crystal  symmetry  system  theory  remark  result
β-ZrNI  -  nitrogen self-interstitial, at the defect's most favorable μ limit  ML-r²SCAN+rVV10 with HSE06 band edges  further charges may be stable  formation energy for E$_{F}$ in the middle of the band gap 3.46 eV
fcc Co  -  dilute W impurity  ML-r2SCAN  -  heat of solution ΔH$_{sol}$ from the pure element 0.47 eV
ZrSe$_{2}$ monolayer contacted by Re(10$\bar{1}$0)  -  -  ML-r²SCAN+rVV10 with HSE06 band edges  this method failed a lab check  E$_{c}$ − E$_{F}$ at the interface 0.43 eV
GeNiF$_{6}$  R$\bar{3}$  -  ML-HSE06  -  electronic dielectric constant 2.24
Cs13VSn3S15  Aea2  S on Sn's site  ML-HSE06  further charges may be stable  (+/0) CTL above the VBM 0.69 eV
Sr$_{2}$Ti$_{6}$O$_{11}$N$_{2}$  Cm  -  ML-r²SCANh  -  heat of formation -3.10 eV/atom
amorphous Te67Ba33 oxide  -  -  ML-r²SCAN with HSE06's shift  a learned potential made the glass; this method failed a lab check  estimated Tauc bandgap E$_{g}$ 3.79 eV
Ba$_{3}$Ca$_{4}$O$_{7}$  Immm  substitutional yttrium on the calcium site  ML-HSE06  further charges may be stable  (+/0) CTL above the VBM 3.89 eV